In0.4375Ga0.5625As/Al0.9375Ga0.0625As on GaAs(001); ML-HSE06 + SOC; predicted bandgap of Al0.9375Ga0.0625As: 1.97 eV
In0.625Al0.375As0.9375P0.0625/Al0.5625In0.4375As interface, pseudomorphic on InP(001); ML-HSE06 + SOC; predicted bandgap of In0.4375Al0.5625As: 1.53 eV
Al0.0625Ga0.9375As0.625Sb0.375/MgSe interface, pseudomorphic on InP(001); ML-HSE06 + SOC; predicted bandgap of MgSe: 3.51 eV
AlSb0.6875As0.3125/AlSb interface, pseudomorphic on InP(001); ML-HSE06 + SOC; predicted bandgap of AlSb: 1.07 eV
In0.1875Ga0.8125As0.5625Sb0.4375/Zn0.5Mg0.5Se0.5Te0.5 interface, pseudomorphic on InP(001); ML-HSE06 + SOC; predicted bandgap of Zn0.5Mg0.5Se0.5Te0.5: 2.33 eV
AlAs/AlP0.125As0.875 interface, pseudomorphic on GaP(001); ML-HSE06 + SOC; predicted bandgap of AlAs0.875P0.125: 1.64 eV
Ga0.0625Al0.9375N/Ga0.5In0.5N interface, pseudomorphic on AlN(0001); ML-HSE06 + SOC; predicted bandgap of In0.5Ga0.5N: 1.50 eV
Hg0.4375Zn0.4375Cd0.125Te/Hg0.5Zn0.0625Cd0.4375Te interface, pseudomorphic on In0.375Al0.625Sb(110); ML-HSE06 + SOC; predicted bandgap of Hg0.5Zn0.0625Cd0.4375Te: 0.417 eV
CdSe/Zn0.0625Cd0.9375Se on GaSb(001); ML-HSE06 + SOC; predicted bandgap of Zn0.0625Cd0.9375Se: 1.40 eV
Al0.6875In0.3125P/In0.1875Al0.8125As0.625P0.375 interface, pseudomorphic on Ge(001); ML-HSE06 + SOC; predicted bandgap of In0.1875Al0.8125As0.625P0.375: 1.96 eV
Al0.875Ga0.125As0.9375P0.0625/GaP0.25As0.75 interface, pseudomorphic on Ge(110); ML-HSE06 + SOC; predicted bandgap of GaAs0.75P0.25: 1.47 eV
In0.25Al0.5Ga0.25As0.625Sb0.375/In0.875Al0.125P on GaAs(001); ML-HSE06 + SOC; predicted bandgap of In0.875Al0.125P: 1.72 eV
Ge0.53125Si0.46875/AlP interface, pseudomorphic on Si0.59375Ge0.40625(001); ML-HSE06 + SOC; predicted bandgap of AlP: 1.90 eV
Al0.125Ga0.875Sb/Al0.4375Ga0.5625Sb on AlP(001); ML-HSE06 + SOC; predicted bandgap of Al0.4375Ga0.5625Sb: 0.479 eV
In0.1875Ga0.8125As0.625Sb0.375/ZnTe0.25Se0.75 interface, pseudomorphic on InP(001); ML-HSE06 + SOC; predicted bandgap of ZnSe0.75Te0.25: 1.79 eV
Al0.1875In0.8125Sb/InSb interface, pseudomorphic on In0.6875Ga0.3125As(001); ML-HSE06 + SOC; predicted bandgap of InSb: 0.122 eV
CdTe/Hg0.6875Cd0.3125S0.0625Te0.9375 interface, pseudomorphic on CdTe(001); ML-HSE06 + SOC; predicted bandgap of Hg0.6875Cd0.3125S0.0625Te0.9375: 0.137 eV
Hg0.5Cd0.5Se0.6875Te0.3125/In0.8125Al0.0625Ga0.125As interface, pseudomorphic on InP(001); ML-HSE06 + SOC; predicted bandgap of In0.8125Al0.0625Ga0.125As: 0.519 eV
Al0.375In0.625P/In0.875Ga0.125As0.6875Sb0.3125 interface, pseudomorphic on GaSb(110); ML-HSE06 + SOC; predicted bandgap of In0.875Ga0.125As0.6875Sb0.3125: 0.110 eV
Ga0.875Al0.125Sb/AlSb0.75As0.25 interface, pseudomorphic on GaSb(001); ML-HSE06 + SOC; predicted bandgap of AlAs0.25Sb0.75: 1.40 eV
AlP/In0.75Ga0.25As0.3125P0.6875 on GaAs(001); ML-HSE06 + SOC; predicted bandgap of In0.75Ga0.25As0.3125P0.6875: 1.24 eV
Zn0.75Mg0.25O/In0.125Al0.8125Ga0.0625N interface, pseudomorphic on ZnO(10−10); ML-HSE06 + SOC; predicted bandgap of In0.125Al0.8125Ga0.0625N: 3.73 eV
InAs/Al0.4375In0.5625P interface, pseudomorphic on InP(001); ML-HSE06 + SOC; predicted bandgap of In0.5625Al0.4375P: 1.86 eV
In0.25Ga0.75As0.125Sb0.875/InSb0.0625As0.9375 interface, pseudomorphic on In0.6875Ga0.3125As(001); ML-HSE06 + SOC; predicted bandgap of InAs0.9375Sb0.0625: 0.234 eV